Approximate values: calculated results with some random noise added.

For the highest transition state energy for dopant hopping for P migration by the vacancy mechanism in TaN (P-6m2, WC-type, on N's site, paired with a vacancy of N), the approximate r2SCAN value is 4.8 eV.
Modelling vacancy-assisted diffusion of substitutional Be on B sites in zinc blende boron arsenide (-4 charge state) (remark: The guest and the vacancy have formal charges of one sign, so they may repel, and be kept together only by the definition; In r2SCAN a form with the empty site further from the guest, or the host further rearranged, lies up to 0.3 eV below the lowest compact form; The r2SCAN search in 216 sites also met a path whose top is at only about 3.1 eV) with approximate r2SCAN, one finds that the highest transition state energy for dopant hopping is 2.5 eV.
The approximate HSE06 data give the highest transition state energy for dopant hopping for vacancy-assisted diffusion of substitutional Mg on Ga sites in gallium phosphide (GaP) (-4 charge state) (remark: The guest and the vacancy have formal charges of one sign, so they may repel, and be kept together only by the definition; In r2SCAN a form with the empty site further from the guest, or the host further rearranged, lies up to 0.3 eV below the lowest compact form; The r2SCAN search in 216 sites also met a path whose top is at only about 1.8 eV) as about 0.78 eV.
When Y migration by the vacancy mechanism in TiO2 (I41/amd, anatase, on Ti's site, paired with a vacancy of Ti, charge -5) (remark: The guest and the vacancy have formal charges of one sign, so they may repel, and be kept together only by the definition) is treated with approximate r2SCAN, the highest transition state energy for dopant hopping is 1.85 eV.
The short answer is that the approximate r2SCAN highest transition state energy for dopant hopping for Cl migration by the vacancy mechanism in Sc2O3 (Ia-3, bixbyite, on O's site, paired with a vacancy of O, charge +3) is about 2.39 eV.
Within approximate r2SCAN, the highest transition state energy for dopant hopping for Ta migration by the vacancy mechanism in TiO2 (P42/mnm, rutile, on Ti's site, paired with a vacancy of Ti, charge -3) comes to about 2.14 eV.
For a system consisting of vacancy-assisted diffusion of substitutional F on O sites in rutile germanium dioxide (+3 charge state) (remark: The guest and the vacancy have formal charges of one sign, so they may repel, and be kept together only by the definition), the approximate r2SCAN highest transition state energy for dopant hopping is 2.19 eV.
We report the approximate r2SCAN highest transition state energy for dopant hopping for In migration by the vacancy mechanism in TaN (P-6m2, WC-type, on Ta's site, paired with a vacancy of Ta) as about 1.65 eV.
The predicted highest transition state energy for dopant hopping for Fe migration by the vacancy mechanism in GaAs (F-43m, zinc-blende, on Ga's site, paired with a vacancy of Ga, charge -3, unpaired electrons: 5), using approximate r2SCAN, is about 1.6 eV.
Here the highest transition state energy for dopant hopping for vacancy-assisted diffusion of substitutional Hf on Ga sites in gallium nitride (GaN) (-2 charge state) is given by approximate HSE06 as 2.10 eV.
For vacancy-assisted diffusion of substitutional Hf on In sites in bixbyite indium oxide (-2 charge state), we find the approximate r2SCAN highest transition state energy for dopant hopping to be 2.99 eV.
Approximate r2SCAN puts the highest transition state energy for dopant hopping for vacancy-assisted diffusion of substitutional Ta on Ir sites in iridium (Ir) at about 2.8 eV.
The entry for vacancy-assisted diffusion of substitutional Al on Ga sites in gallium arsenide (GaAs) (-3 charge state) records the approximate r2SCAN highest transition state energy for dopant hopping as 2.26 eV.
